Calculated results with some random noise added

* cubic BN, Mg on the B site paired with the B vacancy: approximate HSE06 (remark: Mg_B–v_B can rearrange into a lower defect) binding energy (positive if they attract) (Mg_B(-1) + v_B(0) → Mg_B–v_B(-1)) -0.02 eV
* monoclinic HfO2 [P21/c], F on the O site next to Sc replacing a Hf atom: approximate HSE06 neutral-state association energy 5.87 eV
* hafnon, HfSiO4, Ti on the Hf site: approximate HSE06 0/-1 level relative to the VBM 4.08 eV
* zinc-blende InP, V_P defect with the Cd_In substitutional defect as its nearest neighbour: approximate HSE06 binding energy with the Fermi level at the valence band's top 0.82 eV
* monoclinic Ga2O3, F substituting for O paired with a H interstitial: approximate HSE06 fixed-charge binding energy for F_O(+1) + H_i(+1) + 2 e⁻ → F_O–H_i(0) 0.6 eV
* NiSi2, interstitial He atom, fluorite-type: approximate r2SCAN energy barrier for diffusion (excluding formation) (in all three dimensions) 3.37 eV
* MgO [Fm-3m], interstitial Ca diffusion, rock-salt, charge +2: approximate HSE06 (remark: r2SCAN's barrier changed by -0.37 eV from the smaller supercell to the larger, so it may not be converged in the cell's size; In r2SCAN a form with the displaced host atom further from the guest, or the host further rearranged, lies up to 0.2 eV below the lowest compact form) migration enthalpy (in all three dimensions) 1.93 eV
* α-quartz SiO2 [P3221], nearest-neighbor pair of phosphorus replacing a silicon atom and gallium in place of one silicon atom: approximate HSE06 transition level above valence band (+1/0) 0.24 eV
* silicon, Au_Si-P_Si pair: approximate HSE06 energy gain upon Au_Si(-1) + P_Si(+1) + e⁻ → Au_Si–P_Si(-1) 1.53 eV
* wurtzite GaN [P63mc], complex of aluminum on the gallium site and an extra, interstitial lithium atom: approximate HSE06 binding energy associated with Al_Ga(0) + Li_i(+1) → Al_Ga–Li_i(+1) 0.08 eV
* CaF2 [Fm-3m], interstitial In atoms in charge state +3, fluorite-type: approximate r2SCAN (remark: r2SCAN's barrier changed by -0.52 eV from the smaller supercell to the larger, so it may not be converged in the cell's size; In r2SCAN a form with the displaced host atom further from the guest, or the host further rearranged, lies up to 0.4 eV below the lowest compact form; The lowest form's or the saddle's largest moves, in the smaller cell and then in HSE06, add up to over 0.8 Å, so HSE06's value is less sure) activation energy for migration (in all three dimensions) 2.08 eV
* zinc-blende AlAs, complex of substitutional O on the As sublattice and Si replacing an Al atom: approximate HSE06 binding energy of the complex formed via O_As(+1) + Si_Al(+1) → O_As–Si_Al(+2) -0.9 eV
* BeO, H interstitial carrying total charge -1, wurtzite: approximate r2SCAN hopping barrier for long-range diffusion (within the (0 0 1) plane) 0.91 eV
* zinc-blende GaAs [F-43m], N_As-Si_As complex: approximate HSE06 neutral complex dissociation energy -0.03 eV
* bixbyite Sc2O3, Zr_Sc-Zr_Sc pair: approximate HSE06 binding energy when E_F lies at the host's own trapped hole's level -0.55 eV
* InGaZnO4 [P2/m], V_O vacancy beside an Al atom occupying a Zn site, an ordered alloy: approximate HSE06 binding energy (positive if they attract) (Fermi level at the valence band's top) -1.03 eV